Calculated results with some random noise added

formula & symmetry & case & method & remark & result \\
\hline
hexagonal BN & - & C$_{\mathrm{B}}$–C$_{\mathrm{B}}$ & approximate HSE06 & - & binding energy (positive if they attract) (between neutral defects) 0.18 eV \\
GaAs & F-43m & Cu migration by the interstitial mechanism, zinc-blende, charge +1 & approximate r²SCAN & - & migration barrier (in all three dimensions) 0.61 eV \\
alpha-Al$_{2}$O$_{3}$ & - & La$_{\mathrm{Al}}$–C$_{\mathrm{Al}}$ & approximate HSE06 & C_Al–La_Al(-4) has rearranged away from the named sites; the host may rearrange around C_Al–La_Al(-4); C_Al–La_Al(-4) may not be converged; the host may rearrange around C_Al(-3) & binding energy (positive if they attract) (C_Al(-3) + La_Al(0) + e⁻ → C_Al–La_Al(-4)) 2.68 eV \\
HfSiO4 & I41/amd & Ti on Hf's site next to interstitial H & approximate HSE06 & - & transition level above valence band (-2/-3) 6.21 eV \\
monoclinic HfO$_{2}$ & P2$_{1}$/c & V$_{\mathrm{O}}$–Zr$_{\mathrm{Hf}}$ & approximate HSE06 & - & binding energy (positive if they attract) (Zr_Hf(0) + v_O(0) → Zr_Hf–v_O(0)) 0.24 eV \\
4H-SiC & P63mc & P on Si's site next to interstitial C & approximate HSE06 & - & binding energy (positive if they attract) (P_Si(+1) + C_i(-2) → P_Si–C_i(-1)) 1.66 eV \\
α-quartz SiO$_{2}$ & P3$_{2}$21 & S$_{\mathrm{O}}$–S$_{\mathrm{O}}$ & approximate HSE06 & - & transition level above valence band (+1/0) 1.92 eV \\
beta-Ga$_{2}$O$_{3}$ & - & Sn$_{\mathrm{Ga}}$–Be$_{\mathrm{Ga}}$ & approximate HSE06 & - & binding energy (positive if they attract) (Fermi level at mid-gap) 0.61 eV \\
monoclinic InGaZnO$_{4}$ & P2/m & V$_{\mathrm{Ga}}$–Li$_{\mathrm{Zn}}$, chemically ordered alloy & approximate HSE06 & the host may rearrange around Li_Zn–v_Ga(-1); Li_Zn–v_Ga can rearrange into a lower defect; the host may rearrange around v_Ga(0); v_Ga can rearrange into a lower defect & binding energy (positive if they attract) (Li_Zn(-1) + v_Ga(0) → Li_Zn–v_Ga(-1)) 0.71 eV \\
wurtzite BeO & P6$_{3}$mc & F$_{\mathrm{O}}$–B$_{\mathrm{Be}}$ & approximate HSE06 & B_Be–F_O can rearrange into a lower defect & transition level above valence band (0/-1) 7.47 eV \\
monoclinic HfZrO$_{4}$ & Pc & Ta$_{\mathrm{Hf}}$–Mg$_{\mathrm{Hf}}$, chemically ordered alloy & approximate HSE06 & - & binding energy (positive if they attract) (Mg_Hf(-1) + Ta_Hf(+1) → Mg_Hf–Ta_Hf(0)) 0.2 eV \\
CaF2 & Fm-3m & Y on Ca's site next to a vacancy of F & approximate HSE06 & - & transition level above valence band (+1/0) 7.54 eV \\
bulk 2H-WSe$_{2}$ & - & diffusion of interstitial Ge, q = 0, unpaired electrons: 2 & approximate r²SCAN & r2SCAN's barrier changed by -0.14 eV from the smaller supercell to the larger, so it may not be converged in the cell's size; If the spin changes on the way, to 0 unpaired electrons, the barrier in r2SCAN could be as low as 0.63 eV; If the spin changes on the way, to 0 unpaired electrons, the barrier in HSE06 could be as low as 0.56 eV & migration barrier (within the (0 0 1) plane) 0.64 eV \\
AlN & - & Al-vacancy-assisted migration of Al-site Hf, q = -2 & approximate r²SCAN & - & migration barrier (in all three dimensions) 2.34 eV \\
cubic Sc$_{2}$O$_{3}$ & - & Zr$_{\mathrm{Sc}}$–N$_{\mathrm{O}}$ & approximate HSE06 & - & binding energy (positive if they attract) (N_O(0) + Zr_Sc(+1) → N_O–Zr_Sc(+1)) -0.15 eV \\
GaN & - & Ga-vacancy-assisted migration of Ga-site Fe, q = -3, unpaired electrons: 5 & approximate HSE06 & - & migration barrier (within the (0 0 1) plane) 1.99 eV \\